Rough figures, taken from calculations and perturbed at random

polar orthorhombic hafnium(IV) oxide (space group Pca2₁), vacancy on the Hf sublattice neighboring a Zr-on-Hf substitution; approximate HSE06 (remark: the host may rearrange around Zr_Hf–v_Hf(-1); Zr_Hf–v_Hf can rearrange into a lower defect); transition level above valence band (-1/-2) 1.8 eV
2H-moly disulfide, vacancy on the Mo sublattice neighboring a W-on-Mo substitution; approximate HSE06; transition level above valence band (0/-1) 0.06 eV
cubic yttrium sesquioxide (space group Ia-3), H interstitial defect neighboring a vacancy on the Y sublattice; approximate HSE06; transition level above valence band (-2/-4) 4.33 eV
corundum (aluminum(III) oxide), oxygen divacancy; approximate HSE06; transition level above valence band (0/-1) 6.77 eV
bixbyite diindium trioxide, Zr-on-In substitution neighboring a C-on-O substitution; approximate HSE06 (remark: C_O–Zr_In(+7) may not be converged; the host may rearrange around C_O–Zr_In(+5); C_O–Zr_In(+5) may not be converged); transition level above valence band (+7/+5) 0.67 eV
2H-aluminium nitride, Ga-on-Al substitution neighboring a Be-on-Al substitution; approximate HSE06; transition level above valence band (0/-1) 1.22 eV
alpha-quartz silicon(IV) oxide, oxygen divacancy; approximate HSE06 (remark: v_O–v_O(+2) may not be converged); transition level above valence band (+2/0) 2.85 eV
diamond cubic Si (space group Fd-3m), Zn on Si's site next to interstitial Co; approximate HSE06; transition level above valence band (0/-1) 0.6 eV
cubic diamond (carbon), P on a lattice site neighboring O on a lattice site; approximate HSE06; transition level above valence band (+2/+1) 0.21 eV
HfZrO₄ (hafnium zirconate) (space group Pc), Y-on-Zr substitution neighboring a La-on-Zr substitution, ordered alloy; approximate HSE06 (remark: the host may rearrange around La_Zr–Y_Zr(+1)); transition level above valence band (+1/0) 0.5 eV
zircon-type hafnium(IV) silicate, N-on-O substitution neighboring a B-on-Si substitution; approximate HSE06; transition level above valence band (-1/-2) 3.55 eV
4H-SiC (space group P63mc), Al on Si's site next to O on C's site; approximate HSE06; transition level above valence band (+1/0) 2.98 eV